Estimates for ideal, clean interfaces

[ML-predicted r²SCAN+rVV10] P212121 ZnO2H2(001) on R-3c GaBO3(10-11): ideal work of separation = 1.3 J/m^2
[ML-predicted r²SCAN+rVV10] Ni(111)/LaInO3(010) interface (remark: this method failed a lab check: a work of adhesion's change between two substrates): ideal work of separation = 2.2 J/m^2
[ML-predicted r²SCAN+rVV10] Fm-3m Ni(100) on Cmcm YSi(010): ideal work of separation = 2.8 J/m^2
[ML-predicted r²SCAN+rVV10] P6_3/mmc TaS2(0001) grown on R-3m PtCoO2(0001): ideal work of separation = 3.3 J/m^2
[ML-predicted r²SCAN+rVV10] P21/c MoO2(100) on Fm-3m Cu(110): ideal work of separation = 1.6 J/m^2
[ML-predicted r²SCAN+rVV10] P6/mmm YSi2(10-11) on Pnma BaCu2Se2(100) (remark: this method failed a lab check: work of separation): ideal work of separation = 1.8 J/m^2
[ML-predicted r²SCAN+rVV10] R3m NiS(11-20) on Pm-3n Cr3Si(100): ideal work of separation = 3 J/m^2
[ML-predicted r²SCAN+rVV10] Pm-3m TbZn(100) grown on Im-3m Nb(100): ideal work of separation = 3.2 J/m^2